compound; space group; functional; estimated lowest direct bandgap including spin-orbit interaction [eV]
cesium rubidium platinum sulfide CsRbPtS2; Imm2; ML-HSE06; 2.91
Li4PoSe; P4/mmm; ML-HSE06; 1.91
Fr2Cs4Mg2HgTe6; P2_1/c; ML-HSE06; 2.17
SrCa5Mg6Sb2As6; C2/c; ML-GW (G0W0 from HSE06); 1.86
Rb2BaI4; C2/m; ML-r2SCAN+rVV10; 3.84
WSO6; R3m; ML-HSE06; 3.54
Na4CoRh3Pb2S12; P1; ML-HSE06; 1.53
Na2K3AuO4; P-1; ML-HSE06; 3.44
RbGaZr3O8; P-1; ML-r²SCAN; 4.74
LaAcO2S; I4mm; ML-r²SCAN; 3.48
cesium rubidium iodide CsRb2I3; P-3m1; ML-HSE06; 4.62
CeMgAsN; P4/nmm; ML-HSE06; 0.87
Rb7O2I2Cl; I4/mmm; ML-HSE06; 1.88
SrSb2S4; R-3m; ML-HSE06; 1.41
lanthanum bismuth telluride La4Bi2Te3; P-3m1; ML-GW (G0W0 from r2SCAN); 0.98
Rb2KTaPo4; Cm; ML-r2SCAN+rVV10; 0.77